Estimated by a model fitted to DFT

| Crystal | System | Functional | Binding energy (positive if they attract) (between neutral defects) [eV] |
|---|---|---|---|
| monoclinic HfO2 | first-neighbour pair formed by a single Te atom replacing O and an interstitial Li atom | ML-predicted HSE06 | 0.46 |